Rough figures, taken from calculations and perturbed at random

[approximate HSE06] 4H-SiC (P63mc), C vacancy beside B on the C site: ε(0/-1) − E_V = 1.42 eV
[approximate HSE06] wurtzite AlN, complex of C at a N site and Y on the Al site: pair binding energy at total charge -1 = -0.21 eV
[approximate HSE06] monoclinic HfO2 (P21/c), S substituting for O beside substitutional S on the O sublattice (remark: a level of S_O–S_O may be missing): binding energy for E_F pinned at the conduction band's bottom = 0.62 eV
[approximate HSE06] bulk 2H-MoS2, nearest-neighbour pair of Nb on the Mo sublattice and a single F atom replacing S: transition level above valence band (0/-1) = 0.46 eV
[approximate r2SCAN] La2O3 (P-3m1), Ga atom at an interstitial site in charge state +3, hexagonal (remark: The lowest form's or the saddle's largest moves, in the smaller cell and then in HSE06, add up to over 0.8 Å, so HSE06's value is less sure): migration barrier (within the (0 0 1) plane) = 0.82 eV
[approximate HSE06] β-Si3N4, first-neighbour pair formed by the Al_Si substitutional defect and a single Al atom replacing Si: binding energy associated with Al_Si(0) + Al_Si(0) → Al_Si–Al_Si(0) = 0.04 eV
[approximate HSE06] rutile SnO2, 1NN complex of an empty Sn lattice site with one Ta atom in place of a host Sn atom (remark: the host may rearrange around Ta_Sn–v_Sn(0); Ta_Sn–v_Sn can rearrange into a lower defect): transition level above valence band (0/-2) = 1.25 eV
[approximate HSE06] cubic InP (F-43m), S substituting for P paired with substitutional Sn on the In site at nearest-neighbour distance: reaction energy gain for S_P(+1) + Sn_In(+1) → S_P–Sn_In(+2) = -0.38 eV
[approximate HSE06] alpha-Al2O3 (R-3c), Hf replacing an Al atom paired with a H atom at an interstitial site: binding energy of the complex formed via Hf_Al(0) + H_i(-1) → Hf_Al–H_i(-1) = 1.01 eV
[approximate HSE06] monoclinic ZrO2 (P21/c), Ca at a site normally held by Zr in the first coordination shell of a vacancy on the O sublattice (remark: the host may rearrange around Ca_Zr–v_O(+2); a lower state of Ca_Zr–v_O(+2) may be missing): energy of the +2/0 transition above the valence band top = 1.15 eV
[approximate HSE06] diamond cubic Si (Fd-3m), interstitial O paired with the S_Si substitutional defect at nearest-neighbour distance: E_B (neutral) = 0.74 eV
[approximate HSE06] rock-salt MgO, substitutional Ga on the Mg site and Ga at a site normally held by Mg side by side: +2/0 level relative to the VBM = 5.68 eV
[approximate HSE06] low quartz (SiO2), nitrogen in place of one oxygen atom paired with tin on the silicon site: thermodynamic charge transition level (0/-1) from the valence band = 3.85 eV
[approximate HSE06] C-type Y2O3, Cl on O's site: transition level above valence band (0/-1) = 4.97 eV
[approximate HSE06] cubic BN, N vacancy (remark: v_N(-3) can rearrange into a lower defect; v_N(-3) has rearranged away from the named sites; v_N can rearrange into a lower defect; at or just beyond a band edge in HSE06): depth of the -1/-3 level below the CBM = -0.1 eV
[approximate HSE06] Hf0.5Zr0.5O2 in hafnia's polar orthorhombic form, with Hf and Zr in alternate (001) planes, Ga_Hf-Si_Hf complex (remark: the host may rearrange around Ga_Hf–Si_Hf(+1)): +1/0 thermodynamic level below the CBM = 4.57 eV
[approximate HSE06] quartz-type GeO2, Hf_Ge-V_Ge pair (remark: Hf_Ge–v_Ge(-4) may not be converged; v_Ge(-4) may not be converged; v_Ge can rearrange into a lower defect): pair binding energy (Hf_Ge(0) + v_Ge(-4) → Hf_Ge–v_Ge(-4)) = 1.58 eV
[approximate HSE06] wurtzite BeO, first-neighbour pair formed by H at an interstitial site and an extra H atom between lattice sites: pair binding energy for a Fermi level at the conduction band's bottom = -0.19 eV
[approximate HSE06] diamond, complex of the carbon vacancy and interstitial hydrogen (remark: v_C–H_i(-3) may not be converged): transition level above valence band (-2/-3) = 5.46 eV
[approximate HSE06] wurtzite GaN (P63mc), one Ca atom in place of a host Ga atom next to Zn substituting for Ga: thermodynamic charge transition level (-1/-2) from the valence band = 1.01 eV
[approximate HSE06] zinc-blende GaAs, Se substituting for As beside an O_As substitution (remark: the host may rearrange around O_As–Se_As(0)): transition level above valence band (+2/0) = 0.66 eV
[approximate HSE06] rhombohedral LaAlO3 (R-3c), N substituting for O and the Si_Al substitutional defect on neighbouring sites: binding energy of the neutral pair = 4.24 eV
[approximate HSE06] cubic Sc2O3 (Ia-3), Si atom occupying a Sc site paired with Si on the Sc site: transition level above valence band (+3/+2) = 0.84 eV